ML-DFT-r2SCAN gives Pt$_{6}$NiAg [P4/mmm, tetragonal] an average speed of sound of 2.2 km/s.
ML-DFT-r2SCAN gives La$_{3}$Hf$_{2}$Pt$_{3}$In [Amm2, orthorhombic] an average speed of sound of 1.9 km/s.
ML-DFT-r2SCAN gives ZrTiCuGa [F$\bar{4}$3m, cubic] an average speed of sound of 2.9 km/s.
ML-DFT-r2SCAN gives TlAlO$_{2}$ [R$\bar{3}$m, rhombohedral] an average speed of sound of 3.1 km/s.
ML-DFT-r2SCAN gives PrOs$_{4}$As$_{12}$ [Im$\bar{3}$, cubic] an average speed of sound of 3.4 km/s.
ML-DFT-r2SCAN predicts that BaLa$_{2}$Mg$_{9}$ [R$\bar{3}$m, rhombohedral] has an average speed of sound of 2.7 km/s.
ML-DFT-r2SCAN predicts that Zr2GaMg [R3m] has an average speed of sound of 3.0 km/s.
ML-DFT-r2SCAN gives Ti$_{4}$AlC$_{2}$S [P$\bar{6}$m2, hexagonal] an average speed of sound of 6.1 km/s.
ML-DFT-r2SCAN gives Hf$_{3}$Ga$_{14}$Pd$_{21}$Ru$_{2}$Au$_{8}$ [Ibam, orthorhombic] an average speed of sound of 2.3 km/s.
ML-DFT-r2SCAN predicts that SrNi$_{2}$AsP [P4/nmm, tetragonal] has an average speed of sound of 3.3 km/s.
ML-r2SCAN+rVV10 predicts that C2H6NaO3PSe [P21/c] has an average speed of sound of 2.0 km/s.
ML-HSE06+D3 predicts that CsPrZnTe$_{3}$ [Cmcm, orthorhombic] has an average speed of sound of 1.7 km/s.
ML-DFT-r2SCAN predicts that FePt$_{2}$Al$_{7}$ [P4/mnc, tetragonal] has an average speed of sound of 3.7 km/s.
ML-DFT-r2SCAN gives Ti4Ir5W [P4/mmm] an average speed of sound of 3.0 km/s.
ML-r2SCAN+rVV10 gives Cd$_{2}$Hf$_{3}$S$_{8}$ [C2/m, monoclinic] an average speed of sound of 2.1 km/s.
ML-DFT-r2SCAN gives orthorhombic TbFe₂As₂ [Cmmm] an average speed of sound of 2.5 km/s.
ML-DFT-r2SCAN gives HfVCoNiS$_{4}$ [P4/mmm, tetragonal] an average speed of sound of 3.0 km/s.
ML-DFT-r2SCAN predicts that AgInMo$_{2}$O$_{8}$ [C2, monoclinic] has an average speed of sound of 2.7 km/s.
ML-DFT-r2SCAN gives Ac2AgF8 [C2/m] an average speed of sound of 2.1 km/s.
ML-DFT-r2SCAN gives Hf$_{5}$Ga$_{4}$Zn [P4/mmm, tetragonal] an average speed of sound of 2.6 km/s.
ML-DFT-r2SCAN gives Hf3NbIn2 [P-3m1] an average speed of sound of 2.4 km/s.
ML-DFT-r2SCAN predicts that Cu$_{2}$Zn [P$\bar{3}$m1, trigonal] has an average speed of sound of 2.5 km/s.
ML-DFT-r2SCAN gives Sr$_{2}$Mn$_{2}$CuAs$_{2}$S$_{2}$ [I$\bar{4}$m2, tetragonal] an average speed of sound of 3.0 km/s.
ML-DFT-r2SCAN gives Na$_{2}$Cu$_{2}$NpSe$_{4}$ [P1, triclinic] an average speed of sound of 2.0 km/s.
ML-DFT-r2SCAN gives LaPdGa$_{2}$Al$_{4}$ [P4/mmm, tetragonal] an average speed of sound of 3.7 km/s.
ML-DFT-r2SCAN gives In$_{2}$Sb$_{2}$O$_{7}$ [P1, triclinic] an average speed of sound of 3.4 km/s.
ML-r2SCAN+rVV10 predicts that RbSnTe$_{2}$ [I4/mcm, tetragonal] has an average speed of sound of 1.6 km/s.
ML-DFT-r2SCAN gives Fe$_{12}$TiO$_{20}$ [I23, cubic] an average speed of sound of 4.2 km/s.
ML-r2SCAN+U gives Ga(SO4)F [C2/c] an average speed of sound of 3.9 km/s.
ML-r2SCAN+rVV10 gives La3V2Te [P-3m1] an average speed of sound of 2.2 km/s.
ML-DFT-r2SCAN predicts that FeIr$_{2}$Al$_{7}$ [P4/mnc, tetragonal] has an average speed of sound of 3.9 km/s.
ML-DFT-r2SCAN predicts that GdFe6Ge6 [P6/mmm] has an average speed of sound of 3.5 km/s.